Machine-learning estimates, not calculations

{"formula": "P63/mmc Mg(0001) on P6/mmm CoSn(10-10)", "xc": "estimated r2SCAN+rVV10", "work of interfacial separation [J/m²]": 2.18}
{"formula": "hexagonal Sm(0001)/cubic BaMoO3(111) stack", "xc": "estimated r2SCAN+rVV10", "work of interfacial separation [J/m²]": 3.11}
{"formula": "D03 Fe3Si(110)/tetragonal CuGaSe2(101) stack", "xc": "estimated r2SCAN+rVV10", "remark": "this method failed a lab check: work of separation", "work of interfacial separation [J/m²]": 1.64}
{"formula": "Ru(0001) deposited on B2O3(01−11)", "xc": "estimated r2SCAN+rVV10", "remark": "this method failed a lab check: a work of adhesion's change between two substrates", "work of separation (WoS) [J/m²]": 0.55}
{"formula": "rhombohedral Ni3C(01-12)/CaF2-type NiSi2(111) stack", "xc": "estimated r2SCAN+rVV10", "work of interfacial separation [J/m²]": 4.18}
{"formula": "NiAs-type RhTe(10-10)/tetragonal MgSiAs2(101) stack", "xc": "estimated r2SCAN+rVV10", "remark": "this method failed a lab check: work of separation", "work of interfacial separation [J/m²]": 0.93}
{"formula": "monoclinic TaSe3(10-1)/orthorhombic V2MoO8(010) stack", "xc": "estimated r2SCAN+rVV10", "remark": "this method failed a lab check: work of separation", "work of interfacial separation [J/m²]": 0.24}
{"formula": "cubic ScPt3(100)/cubic NaF(100) stack", "xc": "estimated r2SCAN+rVV10", "remark": "this method failed a lab check: work of separation", "work of interfacial separation [J/m²]": 0.61}
{"formula": "hexagonal Tc(10-10)/hexagonal ZnO(10-10) stack", "xc": "estimated r2SCAN+rVV10", "remark": "this method failed a lab check: work of separation", "work of interfacial separation [J/m²]": 2.23}
{"formula": "tetragonal Zr3Te(101)/trigonal Sc2C(0001) stack", "xc": "estimated r2SCAN+rVV10", "work of interfacial separation [J/m²]": 2.23}
{"formula": "hexagonal Mg(10-10)/α-BaCu2Se2(101) stack", "xc": "estimated r2SCAN+rVV10", "remark": "this method failed a lab check: work of separation", "work of interfacial separation [J/m²]": 1.22}
{"formula": "D019 Ti3Al(10-10)/tetragonal MgF2(101) stack", "xc": "estimated r2SCAN+rVV10", "remark": "this method failed a lab check: work of separation", "work of interfacial separation [J/m²]": 1.66}
{"formula": "cubic CaO(100)/monoclinic MgMoO4(010) stack", "xc": "estimated r2SCAN+rVV10", "work of interfacial separation [J/m²]": 0.48}
{"formula": "rhombohedral perovskite LaCuO3(01-12)/t-ZrO2(100) stack", "xc": "estimated r2SCAN+rVV10", "remark": "this method failed a lab check: work of separation", "work of interfacial separation [J/m²]": 1.65}
{"formula": "cubic BaZrO3(110)/orthorhombic Ag2SeO4(011) stack", "xc": "estimated r2SCAN+rVV10", "work of interfacial separation [J/m²]": 1.48}
{"formula": "orthorhombic La3TaO7(001)/tetragonal CuInS2(110) stack", "xc": "estimated r2SCAN+rVV10", "work of interfacial separation [J/m²]": 1.13}
{"formula": "cubic La(111)/orthorhombic Zr3AlN(001) stack", "xc": "estimated r2SCAN+rVV10", "work of interfacial separation [J/m²]": 2.39}
{"formula": "B1 CdO(100)/cubic AlAs(110) stack", "xc": "estimated r2SCAN+rVV10", "work of interfacial separation [J/m²]": 1.43}
{"formula": "P63/mcm Ta5N6(0001) on R-3c Ni3C(01-12)", "xc": "estimated r2SCAN+rVV10", "work of interfacial separation [J/m²]": 4.14}
{"formula": "C11b TaNi2(110)/hexagonal PbI2(0001) [4H polytype] stack", "xc": "estimated r2SCAN+rVV10", "remark": "this method failed a lab check: work of separation", "work of interfacial separation [J/m²]": 0.7}
{"formula": "F-43m BeSe(111)A on P-3m1 Er2O2Se(0001)", "xc": "estimated r2SCAN+rVV10", "work of interfacial separation [J/m²]": 1.57}
{"formula": "monoclinic V2O5(001)/hexagonal K3Bi(10-10) stack", "xc": "estimated r2SCAN+rVV10", "work of interfacial separation [J/m²]": 1.5}
{"formula": "Cu3Au-type HfIr3(111)/cubic perovskite SrMnO3(111) stack", "xc": "estimated r2SCAN+rVV10", "remark": "this method failed a lab check: work of separation", "work of interfacial separation [J/m²]": 3.05}
{"formula": "hexagonal Cr2AlC(0001)/orthorhombic CaAg(001) stack", "xc": "estimated r2SCAN+rVV10", "work of interfacial separation [J/m²]": 2.37}